Surrogate-model predictions

| formula | space group | case | method | result |
|---|---|---|---|---|
| zinc-blende SiC | - | Fe in an interstitial position next to Si-site Te | estimated HSE06 | binding energy of the complex (energy released on pairing) for Te$_{\mathrm{Si}}^{••}$ + Fe$_{\mathrm{i}}^{×}$ + e⁻ → (Te$_{\mathrm{Si}}$-Fe$_{\mathrm{i}}$)$^{•}$ 0.2 eV |
| hexagonal La2O3 | P-3m1 | Sn on La's site next to Te on O's site | ML-estimated HSE06 | binding energy of the complex (energy released on pairing) for Sn$_{\mathrm{La}}^{•}$ + Te$_{\mathrm{O}}^{••}$ → (Sn$_{\mathrm{La}}$-Te$_{\mathrm{O}}$)$^{•••}$ 0.91 eV |
| α-quartz SiO2 | P3221 | Ga on O's site next to interstitial K | estimated HSE06 | binding energy of the complex (energy released on pairing) for Ga$_{\mathrm{O}}^{•}$ + K$_{\mathrm{i}}^{•}$ → (Ga$_{\mathrm{O}}$-K$_{\mathrm{i}}$)$^{••}$ -0.26 eV |
| monoclinic ZrO2 | P21/c | Lu on Zr's site next to interstitial Cr | surrogate HSE06 | binding energy of the complex (energy released on pairing) for neutral pair from neutral constituents 3.85 eV |
| molybdenite (MoS$_{2}$) | No. 194 | Mo-site W next to Mo-site In | surrogate HSE06 | binding energy of the complex (energy released on pairing) for Fermi level at the valence band maximum -0.08 eV |
| alpha-quartz GeO$_{2}$ | - | Ge-site P next to Ge-site Ga | surrogate HSE06 | binding energy of the complex (energy released on pairing) for Ga$_{\mathrm{Ge}}^{×}$ + P$_{\mathrm{Ge}}^{•}$ → (Ga$_{\mathrm{Ge}}$-P$_{\mathrm{Ge}}$)$^{•}$ 0.46 eV |
| zinc-blende AlAs | F-43m | Ga on Al's site next to Te on As's site | ML-predicted HSE06 | binding energy of the complex (energy released on pairing) for Ga$_{\mathrm{Al}}^{×}$ + Te$_{\mathrm{As}}^{•}$ → (Ga$_{\mathrm{Al}}$-Te$_{\mathrm{As}}$)$^{•}$ 0.08 eV |
| InGaZnO$_{4}$ | No. 10 | In-site La next to O-site F, chemically ordered alloy | ML-predicted HSE06 | binding energy of the complex (energy released on pairing) for neutral pair from neutral constituents 0.18 eV |
| wurtzite GaN | P63mc | Cu on Ga's site next to interstitial N | estimated HSE06 | binding energy of the complex (energy released on pairing) for Fermi level at the conduction band minimum 0.23 eV |
| HfO$_{2}$ | No. 29 | O-site P next to Hf-site Mg | surrogate HSE06 | binding energy of the complex (energy released on pairing) for Mg$_{\mathrm{Hf}}$′′ + P$_{\mathrm{O}}^{•••••}$ → (Mg$_{\mathrm{Hf}}$-P$_{\mathrm{O}}$)$^{•••}$ 3.67 eV |
| diamond cubic Si | - | Fe in an interstitial position next to Se at a substitutional site | surrogate HSE06 | binding energy of the complex (energy released on pairing) for Fermi level at the conduction band minimum 0.57 eV |
| α-BeO | - | O-site Si next to Be-site Sc | ML-estimated HSE06 | binding energy of the complex (energy released on pairing) for Sc$_{\mathrm{Be}}^{•}$ + Si$_{\mathrm{O}}^{×}$ → (Sc$_{\mathrm{Be}}$-Si$_{\mathrm{O}}$)$^{•}$ 1.27 eV |
| zinc-blende SiGe | No. 216 | Si-site Sn next to Si-site As, chemically ordered alloy | estimated HSE06 | binding energy of the complex (energy released on pairing) for As$_{\mathrm{Si}}^{•}$ + Sn$_{\mathrm{Si}}^{×}$ → (As$_{\mathrm{Si}}$-Sn$_{\mathrm{Si}}$)$^{•}$ 0.01 eV |
| α-Al$_{2}$O$_{3}$ | No. 167 | O-site F next to Al-site Be | ML-HSE06 | binding energy of the complex (energy released on pairing) for neutral pair from neutral constituents 7.89 eV |
| HfZrO4 | Pc | F on O's site next to O on Zr's site, an ordered alloy | ML-predicted HSE06 | binding energy of the complex (energy released on pairing) for F$_{\mathrm{O}}^{•}$ + O$_{\mathrm{Zr}}$′′ → (F$_{\mathrm{O}}$-O$_{\mathrm{Zr}}$)′ 1.15 eV |
| beta-Si3N4 | P63/m | Hf on Si's site next to Ta on Si's site | estimated HSE06 | binding energy of the complex (energy released on pairing) for Hf$_{\mathrm{Si}}^{×}$ + Ta$_{\mathrm{Si}}$′ → (Hf$_{\mathrm{Si}}$-Ta$_{\mathrm{Si}}$)′ 1 eV |
| rhombohedral LaAlO$_{3}$ | No. 167 | C in an interstitial position next to La-site Mg | ML-estimated HSE06 | binding energy of the complex (energy released on pairing) for Mg$_{\mathrm{La}}$′ + C$_{\mathrm{i}}$′ → (Mg$_{\mathrm{La}}$-C$_{\mathrm{i}}$)′′ 0.62 eV |
| w-AlN | - | K in an interstitial position next to a missing N atom | surrogate HSE06 | binding energy of the complex (energy released on pairing) for V$_{\mathrm{N}}$′′ + K$_{\mathrm{i}}^{•}$ → (V$_{\mathrm{N}}$-K$_{\mathrm{i}}$)′ 2.83 eV |
| diamond-cubic Ge | No. 227 | Zn at a substitutional site next to Pt at a substitutional site | ML-HSE06 | binding energy of the complex (energy released on pairing) for Pt$_{\mathrm{Ge}}^{•}$ + Zn$_{\mathrm{Ge}}$′′ → (Pt$_{\mathrm{Ge}}$-Zn$_{\mathrm{Ge}}$)′ 0.89 eV |
| zinc-blende InP | No. 216 | O in an interstitial position next to Be in an interstitial position | surrogate HSE06 | binding energy of the complex (energy released on pairing) for neutral pair from neutral constituents 0.53 eV |
| zinc-blende ZnS | No. 216 | S-site C next to Zn-site Al | ML-predicted HSE06 | binding energy of the complex (energy released on pairing) for Al$_{\mathrm{Zn}}^{•}$ + C$_{\mathrm{S}}^{×}$ → (Al$_{\mathrm{Zn}}$-C$_{\mathrm{S}}$)$^{•}$ 0.26 eV |
| rock-salt MgO | - | Mg-site Zr next to O-site N | ML-predicted HSE06 | binding energy of the complex (energy released on pairing) for N$_{\mathrm{O}}$′ + Zr$_{\mathrm{Mg}}^{••}$ → (N$_{\mathrm{O}}$-Zr$_{\mathrm{Mg}}$)$^{•}$ 1.9 eV |
| cubic Y$_{2}$O$_{3}$ | - | N in an interstitial position next to O-site Cl | ML-predicted HSE06 | binding energy of the complex (energy released on pairing) for Cl$_{\mathrm{O}}^{•}$ + N$_{\mathrm{i}}$′ → (Cl$_{\mathrm{O}}$-N$_{\mathrm{i}}$)$^{×}$ 0.6 eV |
| zinc-blende GaP | F-43m | Sr on Ga's site next to interstitial H | surrogate HSE06 | binding energy of the complex (energy released on pairing) for Sr$_{\mathrm{Ga}}$′ + H$_{\mathrm{i}}^{•}$ → (Sr$_{\mathrm{Ga}}$-H$_{\mathrm{i}}$)$^{×}$ 1.12 eV |